Output of a DFT surrogate for known or invented materials:

With ML-r2SCAN, we obtain for Ca$_{4}$Cd$_{3}$ZnHf$_{8}$O$_{24}$ (P$\bar{1}$) (at a temperature of 300 K) a lattice thermal conductivity κ$_{pure}$ of isotopically pure material of 2.58 W/mK. Calculations on V2B2O5 (P21/c) with ML-r2SCAN+U yield an estimated band gap of 2.36 eV. Calculations on a P4/nmm WO$_{3}$(001)/I4/mmm Ca$_{4}$P$_{2}$O(001) stack with ML-r2SCAN+rVV10 (remark: this method failed a lab check) yield a work of separation of 1.05 J/m2. Calculations on amorphous Sb28Ge12Si7Te53 with ML-r2SCAN+D3 (remark: a learned potential made the glass) yield a formation energy per atom (ΔE$_{f}$) of 0.04 eV/atom. With ML-r2SCAN+rVV10, we obtain for a graphite contact to monolayer MoTe$_{2}$ an unrelaxed separation energy per unit area of 0.33 J/m2. With ML-r2SCAN, we obtain for Th$_{4}$ScTi$_{4}$AlN$_{8}$(010) (P1) a surface formation energy of 1.51 J/m2. Calculations on Ge$_{0.42}$Se$_{0.39}$Si$_{0.19}$ glass with ML-r2SCAN+rVV10 (remark: a learned potential made the glass) yield a formation energy per atom (E$_{form}$) of -0.08 eV/atom. Calculations on a F-for-O substitution in RbNi$_{2}$CoO$_{6}$ (C2/m) with ML-r2SCAN with HSE06 band edges (remark: further charges may be stable) yield a transition level ε(0/+1) measured from the VBM of 1.44 eV.